To the reader: each result here is what a machine-learned model estimates the named functional would give, not a calculation or measurement. Some random noise has been added.

Checked the ML-estimated r2SCAN segregation energy (best interface site versus semiconductor bulk, negative values favour pile-up) for C on a host lattice site at the V/Si(110) interface (remark: an idealized interface) and got about -1.50 eV.
The ML-estimated r2SCAN value of the interfacial segregation energy for Ta2AlC (MAX phase) on Si(111) with a single N atom replacing Si at the interface (remark: an idealized interface) is -3.2 eV.
If you need the energy of segregation (dopant at the optimal interface site minus dopant in the semiconductor) for an interstitial Hf atom where Au meets Ge(111) (remark: an idealized interface), ML-estimated r2SCAN gives -2.4 eV.
For germanium containing Hf on a host lattice site and C on a host lattice site as nearest neighbours (remark: all defects neutral), ML-estimated HSE06 gives the pair binding energy as 1.23 eV.
Turning to the interface between Pd(001) and Al2O3(11-20) (corundum structure) containing O at 7.0 atoms per nm² (remark: this method failed a lab check: a work of adhesion's change between two substrates), the ML-estimated r2SCAN+rVV10 impurity-modified work of separation amounts to 2.0 J/m2.
